Cu2 I13 (P-1, #2) | ML-r2SCAN+rVV10 | hole effective mass: 2.3 mₑ
Ge4 Se1 Te3 (R3m, #160), neutral V_{Ge}, in the germanium-rich limit | ML-r2SCAN+rVV10 | defect formation energy: -0.2 eV
Au2 O3 (Fdd2, #43), N_{O} | ML-HSE06 (remark: further charges may be stable) | (0/-) charge transition level above the VBM: 2.0 eV
(001) Ag4 Ba2 In1 Sc3 Si4 surface (Pnma, #62) | ML-r2SCAN | vacuum work function: 2.3 eV
VOI (Pmmn) | ML-r2SCAN+rVV10 | shear elastic modulus: 26 GPa
1L-α-In2Se3 (octahedral indium down) on a cobalt(0001) electrode | ML-r2SCAN+rVV10 | unrelaxed separation energy per unit area: 2.2 J/m^2
Ga1 S3 Sc4 (R-3m, #166) | ML-r2SCAN, from the Fermi surface | mean free-carrier plasma frequency ωpl: 3.5 eV
a-ZrO2 covered by Hf3Mo, with 7 interfacial O atoms per nm² | ML-r2SCAN (remark: a learned potential made the glass; this method failed a lab check) | effective work function: 3.5 eV
O31 S1 Si8 Zn16 (P1, #1) | ML-TASK | estimated band-gap energy: 4.3 eV
InSb2Se (C2/m) | ML-r2SCAN | ρ(300 K): 69 μΩ·cm
Ag1 Sn2 Zr1 (C2, #5) | ML-r2SCAN | ΔEf: -0.3 eV/atom
La1 P1 S3 Te1 (P-1, #2) | ML-r2SCAN+rVV10 | me*: 1.0 mₑ